Estimates from a network trained on simulations for possibly hypothetical materials (not simulated directly)

an ML model of a learned potential gives a-Si0.63La0.37O1.815 a mass density (ρ) of 3.90 g/cm^3. an ML model of a learned potential predicts that amorphous Ta77Si23 oxide has a mass density (ρ) of 5.52 g/cm^3.